Surrogate-model predictions

formula, theory, interface separation energy [J m⁻²]
cubic Ti2C(111)/bcc W(111) interface, ML-predicted r2SCAN+rVV10, 4.69